Machine-learning estimates, not calculations

According to ML-HSE06, a nearest-neighbor pair of a Fe interstitial and Te in place of one Ge atom in germanium has a binding energy with pair and constituents neutral of 0.17 eV. According to ML-estimated HSE06, the nearest-neighbour pair of the Y-on-Al substitution and C occupying one Al site in wurtzite AlN has a binding energy (attraction positive) for C_Al(-3) + Y_Al(0) + e⁻ → C_Al–Y_Al(-4) of 1.09 eV. At the ML-estimated HSE06 level, substitutional beryllium on the gallium sublattice paired with germanium in place of one gallium atom in zinc-blende GaAs (space group F-43m) shows an association energy for Be_Ga(-1) + Ge_Ga(+1) → Be_Ga–Ge_Ga(0) of 0.27 eV. At the surrogate HSE06 level, the nearest-neighbour pair of the Zr-on-Hf substitution and an interstitial Ni atom in m-HfO2 shows a binding energy (positive if they attract) (Zr_Hf(0) + Ni_i(-2) → Zr_Hf–Ni_i(-2)) of 0.34 eV. At the estimated HSE06 level, a nearest-neighbor pair of a vacant O site and Y on the Mg site in B1 MgO shows a complex binding energy, Y_Mg(+1) + v_O(+2) → Y_Mg–v_O(+3) of -1.14 eV. According to ML-HSE06, a single Y atom replacing Ga immediately neighbouring the I_O substitutional defect in beta-Ga2O3 has an energy lowering upon pairing, I_O(+3) + Y_Ga(0) + h⁺ → I_O–Y_Ga(+4) of 0.45 eV. According to surrogate HSE06, a Na_Zn substitution beside C substituting for O in wurtzite ZnO (space group P63mc) has a binding energy in the neutral charge state of 1.64 eV. According to ML-predicted HSE06, W at a site normally held by La as a nearest neighbour of C substituting for La in hexagonal La2O3 has a complex binding energy for total charge 0 of 1.59 eV. At the surrogate HSE06 level, the nearest-neighbour pair of Mg at a site normally held by Al and B at a site normally held by Al in alpha-Al2O3 (space group R-3c) shows a stabilization energy of the pair in B_Al(-2) + Mg_Al(-1) → B_Al–Mg_Al(-3) of -0.5 eV. At the estimated HSE06 level, Al on C's site next to Sb on C's site in 4H-SiC shows a charge-conserving binding energy for Al_C(-1) + Sb_C(+1) → Al_C–Sb_C(0) of 0.41 eV. At the estimated HSE06 level, Ca on Si's site next to Li on Si's site in α-quartz SiO2 (space group P3221) shows a binding energy (attraction positive) for Ca_Si(0) + Li_Si(-1) → Ca_Si–Li_Si(-1) of 3.86 eV. At the surrogate HSE06 level, the Lu_B-Sr_B complex in c-BN shows a reaction energy gain for Lu_B(0) + Sr_B(+1) → Lu_B–Sr_B(+1) of 1.36 eV. At the ML-HSE06 level, a nearest-neighbor pair of interstitial N and a B atom occupying a Sc site in cubic Sc2O3 (space group Ia-3) shows a fixed-charge binding energy (q = -3) of 1.83 eV. At the estimated HSE06 level, an extra, interstitial potassium atom beside a Ca_Zn substitution in crystalline InGaZnO4, with Ga and Zn ordered in rows shows an equilibrium binding energy at the valence band's top of 0.03 eV. At the ML-HSE06 level, a nearest-neighbor pair of K at a W site and a C atom occupying a S site in bulk 2H-WS2 shows a binding energy (positive if they attract) (Fermi level at the valence band's top) of 1.71 eV. At the ML-predicted HSE06 level, In in place of one Ga atom paired with interstitial Cr in wurtzite GaN (space group P63mc) shows a binding energy for In_Ga(0) + Cr_i(0) → In_Ga–Cr_i(0) of 0.13 eV. According to surrogate HSE06, Ti replacing a Si atom beside Be substituting for Si in β-Si3N4 (space group P63/m) has a stabilization energy of the pair in Be_Si(0) + Ti_Si(0) → Be_Si–Ti_Si(0) of 0.4 eV. According to surrogate HSE06, a complex of substitutional strontium on the carbon sublattice and a Be_i interstitial in cubic diamond (C) has a binding energy (positive if they attract) (Sr_C(-2) + Be_i(+1) → Sr_C–Be_i(-1)) of 3.75 eV. At the ML-predicted HSE06 level, the nearest-neighbour pair of Ge substituting for Ga and Cu at an interstitial site in zinc-blende GaSb (space group F-43m) shows a complex binding energy with E_F at mid-gap of -0.23 eV. According to estimated HSE06, a nearest-neighbor pair of an extra, interstitial C atom and N at an O site in monoclinic ZrO2 (space group P21/c) has a binding energy associated with N_O(-1) + C_i(-2) → N_O–C_i(-3) of -0.26 eV. At the surrogate HSE06 level, the 1NN complex of the Zr-on-In substitution with Ca on the In sublattice in bixbyite In2O3 (space group Ia-3) shows a charge-neutral pair binding energy of 2.53 eV.